Surrogate-model predictions (not calculations).

InP(110) covered by PdCu3 / ML-r2SCAN meta-GGA / specific interfacial energy 0.58 J/m^2
Cu3InTiSe4 [P2_1/m, #11], temperature: 300 / ML-r2SCAN meta-GGA / isotropic average of the lattice thermal conductivity tensor at 300 K without isotopic disorder (phonon Boltzmann equation, r2SCAN meta-GGA) 0.46 W/m·K
amorphous Co54Al39Zr5W2 alloy (at.%) / ML-r2SCAN meta-GGA (remark: a learned potential made the glass) / ΔE_form -0.18 eV/atom
TaNb2In [P4_2/mmc, #131] / ML-r2SCAN meta-GGA / predicted band gap E_g 0.00 eV
BaZnHf2O6 [Imm2, #44], (112) facet / ML-r2SCAN meta-GGA / γ_surf 1.31 J/m^2
Ir(001) on LiF(001) (rock salt structure) / ML-r²SCAN+rVV10 with HSE06 band edges / n-type Schottky barrier 6.67 eV
a-Zr0.78Al0.22O1.11N0.52 / ML-r2SCAN meta-GGA (remark: a learned potential made the glass) / static relative permittivity ε_r 24.1
cubic SrTiO3(110)/trigonal NiTe2(0001) interface / ML-r²SCAN+rVV10 (remark: this method failed a lab check) / interface separation energy 0.41 J/m^2
a-(Ga2O3)0.504(SnO2)0.496 / ML-r²SCAN+rVV10 (remark: a learned potential made the glass) / ΔE_form -1.90 eV/atom
TaFe2AgTe8 [R-3m] / ML-r²SCAN+rVV10 / rigidity modulus 21.6 GPa
BaTiPt2S6 [C2, #5] / ML-r²SCAN+rVV10 / isotropic average of the lattice thermal conductivity tensor at 300 K without isotopic disorder (phonon Boltzmann equation, r2SCAN meta-GGA) 1.88 W/m·K
amorphous Sb73La27 oxide / ML-r²SCAN+rVV10 (remark: a learned potential made the glass) / tensile modulus 75 GPa
tetragonal Ba2ZrO4(001)/tetragonal BaCu2O2(001) junction / ML-r²SCAN+rVV10 with HSE06 band edges / VBO (Ba2ZrO4 relative to BaCu2O2) -1.28 eV
ordered Mg0.5Cd0.5Se [P-4m2, #115], point defect Cd_i / ML-r²SCAN+rVV10 with HSE06 band edges (remark: further charges may be stable) / ε(+/0) − E_v 2.29 eV
BaOs on amorphous ZrO2 with 7 O/nm² between them / ML-r2SCAN meta-GGA (remark: a learned potential made the glass; this method failed a lab check) / Φ_m,eff 3.54 eV
cubic YSb(100)/TiSi2(010) (Fddd) interface / ML-r²SCAN+rVV10 (remark: this method failed a lab check) / interface separation energy 1.40 J/m^2
KNa2IrO4 [P2_1/m, #11] / ML-r²SCAN+U (remark: without LO-TO splitting) / ω_max(Γ) 734 cm-1
Sr0.5Ca0.5TiO3/AgNbO3 on PbSn0.5Ti0.5O3(001) / an ML model of a dielectric-dependent hybrid+SOC (remark: this method failed a lab check) / VBO (Sr0.5Ca0.5TiO3 relative to AgNbO3) -0.59 eV
CuScO2 [P6_3/mmc, #194], point defect F_O / ML-HSE06 hybrid DFT (remark: further charges may be stable) / ε(0/-) − E_v 2.82 eV
Al0.4375Ga0.5625As0.5625P0.4375/GaAs interface on GaAs(001) / ML-HSE06+SOC (remark: this method failed a lab check) / CBO (GaAs relative to Al0.4375Ga0.5625As0.5625P0.4375) -0.17 eV
TlNHBr [P21/c] / ML-HSE06+D3 / ΔH_f -0.34 eV/atom
Na3Ag3Lu4O9 [P21/m] / ML-HSE06 hybrid DFT / static ε_r 10.7
bilayer AlS / ML-r²SCAN+rVV10 (remark: this method failed a lab check) / separation work 0.225 J/m^2
ScMoN3 [R3c, #161] / ML-HSE06 hybrid DFT / high-frequency dielectric constant 10.5
ML MoTe2/Tl(10-10) interface / ML-r²SCAN+rVV10 with HSE06 band edges (remark: this method failed a lab check) / n-type Schottky barrier 0.37 eV
YFe4Si2 [Pnnm, #58], Fe–Si antisite pair, charge: 0 / ML-r2SCAN meta-GGA / antisite pair formation energy (nearby sites) 1.58 eV
Rb4Al2Cu2P3N [Ibam, #72] / ML-r²SCAN+rVV10 / effective mass of electrons 0.44 m_e
Al3Sc(111) on spinel-structured ZnAl2O4(001) / ML-r²SCAN+rVV10 with HSE06 band edges / n-type Schottky barrier 1.92 eV
YPO4 [I4_1/amd, #141] / ML-r2SCAN meta-GGA / effective mass of electrons 1.88 m_e
Pd7SnP2 [I4/mmm, #139], (001) facet / ML-r2SCAN meta-GGA / energy of hydrogen adsorption with the regularized-restored SCAN (r²SCAN) functional -0.30 eV
La3NbV2B3S9 [R-3m, #166], (0001) facet / ML-r2SCAN meta-GGA / γ_surf 0.68 J/m^2
SiGe (Ge content 87.5%)/AlAsP (P content 50%) interface on Si(110) / ML-HSE06+SOC (remark: this method failed a lab check) / VBO (Si0.125Ge0.875 relative to AlAs0.5P0.5) 1.45 eV